Machine-learning estimates

| Crystal | Space group | Case | Method | Adsorption energy of NH3 by r2SCAN [eV] |
|---|---|---|---|---|
| tetragonal BiPbPd5 | I-4m2, No. 119 | (114) surface | ML-r2SCAN | -0.66 |